MnNb [Pnma]
functional: ML-r²SCAN+rVV10
formation energy per atom: 0.0 eV per atom

a-(Ta2O5)0.46(Nb2O5)0.34(La2O3)0.2
functional: ML-r²SCAN+rVV10
remark: a learned potential made the glass
formation energy per atom: -3.1 eV per atom

CaIr2O4 [Pnma]
functional: ML-DFT (r2SCAN)
B_0: 209 GPa

NbAl4Zn9Pd9Rh [P4/mmm]
functional: ML-DFT (r2SCAN)
B_0: 161 GPa

P3121 IrGe4(0001) on Fm-3m CdO(100)
functional: ML-r²SCAN+rVV10
remark: this method failed a lab check
work of separation W_sep: 1.6 J m⁻²

a-HfO2 covered by crystalline Nb3YC4
functional: ML-DFT (r2SCAN)
remark: a learned potential made the glass
work of separation with slabs frozen at the interface geometry: 2.1 J m⁻²

YTl3AsPO6 [P1]
functional: ML-DFT (r2SCAN)
electron effective mass m*: 0.6 m0

Ca15La3ZnCoPd3 [Pmm2]
functional: ML-DFT (r2SCAN)
predicted VBM–CBM gap: 0.0 eV

Ca26H22O2N6P16 (110) [P-1]
functional: ML-r²SCAN+rVV10
valence band maximum below the vacuum level: 3.3 eV

Ge(SO3)2 [P2_1/c], P at the O position
functional: ML-r²SCAN with HSE06 band edges
remark: further charges may be stable
(-1/0) charge transition level above the VBM: 3.6 eV

a-Si0.91Y0.05Ti0.04O1.18N0.53
functional: ML-DFT (r2SCAN)
remark: a learned potential made the glass
formation energy per atom: -2.3 eV per atom

Bi2TeO6 [P2_1/c], N at the Te position
functional: ML-r²SCAN with HSE06 band edges
remark: further charges may be stable
(-1/0) charge transition level above the VBM: 1.9 eV

Li2CrCoSe2S2 [Pc], neutral missing S atom, at the S-rich extreme
functional: ML-DFT (r2SCAN)
defect formation enthalpy ΔH_f: 2.9 eV

Sb4Se3S3 [Pmc21], interstitial H
functional: an ML model of the study of a defect (r²SCAN+rVV10, against HSE06's band edges)
remark: further charges may be stable
formation energy of the defect with the Fermi level at mid-gap, under growth conditions that favour it: 0.8 eV

Lu3Ge4 (130) [Cmcm]
functional: ML-RPBE
H adsorption energy (RPBE): -0.3 eV

a-Hf0.83Mg0.17O0.732N0.732
functional: ML-r²SCAN+rVV10
remark: a learned potential made the glass
Young's modulus E: 159 GPa